compound	symmetry	method	remark	result
BiGaO3	Pm-3m	ML-DFT (r2SCAN)	-	electronic polarizability 8.7 Å³ per formula unit
rhombohedral O12 Rb2 W3 Zr1	R-3m, No. 166	ML-DFT (r2SCAN)	-	formation energy with SOC -2.61 eV atom⁻¹
orthorhombic Mg8 Na9 Se21	Pmmn, No. 59	ML-r2SCAN+rVV10	-	bulk/shear modulus ratio 1.95
orthorhombic TiGe2(010) on a cubic Y3Al5O12(110) substrate	-	ML-r2SCAN+rVV10 with HSE06 band edges	this method failed a lab check	p-type SBH 4.07 eV